Machine-learning estimates, not calculations

ML-r2SCAN+rVV10 gives hexagonal rhenium(10-11) with a bcc lithium(100) overlayer a work of separation W_sep of 2.61 J m-2.
ML-r2SCAN+rVV10 predicts that cubic germanium(100) with a trigonal SrZn2As2(10-11) overlayer has a work of separation W_sep of 0.9 J m-2.
ML-r2SCAN+rVV10 predicts that Pnma NiGe(001) on Fm-3m CaO(100) (remark: this method failed a lab check: work of separation) has a work of separation W_sep of 1.1 J m-2.
ML-r2SCAN+rVV10 gives cubic aluminum arsenide (100) with a cubic carbon(100) overlayer a work of separation W_sep of 2.76 J m-2.
ML-r2SCAN+rVV10 predicts that Fm-3m Pt(100) on Cmce Ga(111) has a work of separation W_sep of 4.3 J m-2.
ML-r2SCAN+rVV10 predicts that Bi(0001) on GaN(11−20) (wurtzite structure) (remark: this method failed its lab check) has a work of separation W_sep of 0.57 J m-2.
ML-r2SCAN+rVV10 predicts that tetragonal pentamolybdenum trisilicide (100) with a WC-type molybdenum phosphide (10-10) overlayer has a work of separation W_sep of 3.53 J m-2.
ML-r2SCAN+rVV10 predicts that trigonal SrMg2N2(0001) with a hcp lutetium(0001) overlayer (remark: this method failed a lab check: work of separation) has a work of separation W_sep of 1.89 J m-2.
ML-r2SCAN+rVV10 gives orthorhombic BaPdS2(010) with a L12 HfIr3(110) overlayer (remark: this method failed a lab check: work of separation) a work of separation W_sep of 2.22 J m-2.
ML-r2SCAN+rVV10 predicts that tetragonal InGaSb2(100) [zincblende (110)] with a cubic copper tantalum selenide (110) overlayer has a work of separation W_sep of 0.6 J m-2.
ML-r2SCAN+rVV10 predicts that tetragonal copper zinc germanium selenide (001) with a hexagonal lead iodide (0001) [4H polytype] overlayer has a work of separation W_sep of 0.25 J m-2.
ML-r2SCAN+rVV10 predicts that tetragonal lanthanum copper oxysulfide (001) with a cubic sodium bromide (100) overlayer has a work of separation W_sep of 0.74 J m-2.
ML-r2SCAN+rVV10 predicts that cubic indium antimonide (110) with a cubic HfW2(110) overlayer (remark: this method failed a lab check: work of separation) has a work of separation W_sep of 2.8 J m-2.
ML-r2SCAN+rVV10 gives α2-Ti3Al(0001) with an antifluorite dirhodium phosphide (111) overlayer a work of separation W_sep of 3.96 J m-2.
ML-r2SCAN+rVV10 predicts that orthorhombic RbO(011) with a hexagonal praseodymium(0001) overlayer (remark: this method failed a lab check: work of separation) has a work of separation W_sep of 0.39 J m-2.
ML-r2SCAN+rVV10 predicts that bcc tantalum(110) with a L10 NbIr(100) overlayer has a work of separation W_sep of 5.74 J m-2.
ML-r2SCAN+rVV10 predicts that monoclinic Nb6C5(11-1) with a bcc lithium(100) overlayer has a work of separation W_sep of 2.54 J m-2.
ML-r2SCAN+rVV10 gives Fm-3m Pd(110) on Fd-3m Co3O4(110) (remark: this method failed a lab check: work of separation) a work of separation W_sep of 2.16 J m-2.
ML-r2SCAN+rVV10 predicts that I4/mcm Mo5Ge3(110) on R-3m NaHF2(01-12) (remark: this method failed a lab check: work of separation) has a work of separation W_sep of 0.95 J m-2.
ML-r2SCAN+rVV10 gives Pm-3m NdZn(111) on P63/mmc Sr(0001) a work of separation W_sep of 1.44 J m-2.
ML-r2SCAN+rVV10 gives tin(100) in contact with yttrium orthoaluminate (001) (remark: this method failed a lab check: a work of adhesion's change between two substrates) a work of separation W_sep of 0.6 J m-2.
ML-r2SCAN+rVV10 predicts that tetragonal dicobalt boride (101) with a trigonal titanium ditelluride (0001) overlayer has a work of separation W_sep of 1.44 J m-2.
ML-r2SCAN+rVV10 gives tetragonal Hf3Ge2(100) with a cubic Ta3Al2C(100) overlayer a work of separation W_sep of 4.87 J m-2.
ML-r2SCAN+rVV10 gives P21/m ZrTe3(001) on F-43m AlAs(110) (remark: this method failed a lab check: work of separation) a work of separation W_sep of 0.42 J m-2.
ML-r2SCAN+rVV10 predicts that Pm-3m ZrRh3(100) on Pm-3m HoTl(110) has a work of separation W_sep of 3.93 J m-2.
ML-r2SCAN+rVV10 predicts that L12 trinickel silicide (111) with a bcc sodium(100) overlayer has a work of separation W_sep of 1.43 J m-2.
ML-r2SCAN+rVV10 predicts that Pm-3m HfRu(100) on F-43m NbRuSb(100) (remark: this method failed a lab check: work of separation) has a work of separation W_sep of 3.51 J m-2.
ML-r2SCAN+rVV10 predicts that rhombohedral RbTmS2(0001) with a tantalum nitride (10-11) (P-6m2) overlayer (remark: this method failed a lab check: work of separation) has a work of separation W_sep of 0.36 J m-2.
ML-r2SCAN+rVV10 predicts that cubic strontium sulfide (100) with a cubic YbHg(110) overlayer (remark: this method failed a lab check: work of separation) has a work of separation W_sep of 0.79 J m-2.
ML-r2SCAN+rVV10 gives P63/mmc Mg(0001) on R3m InSe(0001) (remark: this method failed a lab check: work of separation) a work of separation W_sep of 0.28 J m-2.
ML-r2SCAN+rVV10 predicts that P-31m Ta2N(10-10) on P63/mmc Er(10-10) has a work of separation W_sep of 3.52 J m-2.
ML-r2SCAN+rVV10 predicts that cubic calcium selenide (100) with a cubic magnesium aluminate (100) overlayer has a work of separation W_sep of 1.49 J m-2.